Machine-learning estimates, not calculations

Q: What does ML-r2SCAN+rVV10 give for Cmcm TiSi2(010) on Pmn21 TaIrTe4(001)?
A: The work of separation (WoS) is 1.17 J/m2.

Q: What does ML-r2SCAN+rVV10 give for P6222 NbGe2(0001) on Fd-3m ScNi2(111)?
A: The work of separation (WoS) is 4.31 J/m2.

Task: estimate the ML-r2SCAN+rVV10 result for cubic HfC(100) deposited on face-centered cubic Ag(111).
Answer: work of separation (WoS) 1.61 J/m2

Q: What does ML-r2SCAN+rVV10 give for orthorhombic ScGe(010) deposited on monoclinic Pd7Se2(001)?
A: The work of separation (WoS) is 3.11 J/m2.

Task: estimate the ML-r2SCAN+rVV10 result for hexagonal MnBi(10-10) deposited on hexagonal Mg(10-11).
Answer: work of separation (WoS) 1.23 J/m2

Q: What does ML-r2SCAN+rVV10 give for hexagonal MnBi(10-10) deposited on tetragonal Sn(100)?
A: The work of separation (WoS) is 0.96 J/m2.

Q: What does ML-r2SCAN+rVV10 give for bcc V(100) deposited on cubic Rb2O(111) (remark: this method failed a lab check: work of separation)?
A: The work of separation (WoS) is 0.42 J/m2.

Q: What does ML-r2SCAN+rVV10 give for trigonal Co2AlSi2(01-11) deposited on cubic ZrB12(100)?
A: The work of separation (WoS) is 2.93 J/m2.